These calculated values have been blurred a little, so none is exact

ordered Hf0.5Zr0.5O2 (No. 7), W–Al complex (W_Hf–Al_Hf), an ordered alloy by approximate DFT-HSE06 (remark: some electrons of Al_Hf–W_Hf(-4) may be the host's own; Al_Hf–W_Hf(-4) may not be converged) → (2-/4-) level's depth below the conduction band minimum 0.17 eV
α-quartz SiO2 (P3221), N on O's site next to P on Si's site by approximate DFT-HSE06 → E_bind (energy released on pairing) for N_O^- + P_Si^+ ⇌ (N_O–P_Si)^0 1.98 eV
β-gallium(III) oxide, Ge–vacancy pair moving on the Ga sublattice, -2 charge state by approximate DFT-r2SCAN → E_mig along [0 1 0] 2.59 eV
2H-tungsten disulphide (No. 194), O–Nb complex (O_S–Nb_W) by approximate DFT-HSE06 → E_bind (energy released on pairing) for E_F at midgap 0.6 eV